Approximate values from a learned model for real and hypothetical materials:

With ML-r²SCAN+D3, we obtain for Ge–As–Se glass (27 at.% Ge, 12 at.% As and 61 at.% Se) (remark: a learned potential made the glass) a formation energy of -0.13 eV/atom.

Calculations on La-Si-Ti-O-N glass (cation ratio La:Si:Ti = 50:38:12, N/(N+O) = 0.33) with ML-r2SCAN (remark: a learned potential made the glass) yield a formation energy of -2.71 eV/atom.

Calculations on Si-La-Ti-O-N glass (cation ratio Si:La:Ti = 52:39:9, N/(N+O) = 0.37) with ML-r2SCAN (remark: a learned potential made the glass) yield a formation energy of -2.55 eV/atom.

Calculations on Ge–Si–S glass (17 at.% Ge, 11 at.% Si and 72 at.% S) with ML-r²SCAN+D3 (remark: a learned potential made the glass) yield a formation energy of -0.34 eV/atom.

With ML-r2SCAN, we obtain for amorphous Ti41Y21Si21Sc17 oxide (remark: a learned potential made the glass) a formation energy of -3.25 eV/atom.

Calculations on Ga–Si–As–Se glass (9 at.% Ga, 10 at.% Si, 19 at.% As and 62 at.% Se) with ML-r²SCAN+D3 (remark: a learned potential made the glass) yield a formation energy of -0.25 eV/atom.

Calculations on amorphous Si88La12 oxynitride with 11% N with ML-r2SCAN (remark: a learned potential made the glass) yield a formation energy of -2.76 eV/atom.

With ML-r²SCAN+D3, we obtain for Ge–Si–Sb–Te–Se glass (15 at.% Ge, 11 at.% Si, 13 at.% Sb, 22 at.% Te and 39 at.% Se) (remark: a learned potential made the glass) a formation energy of -0.14 eV/atom.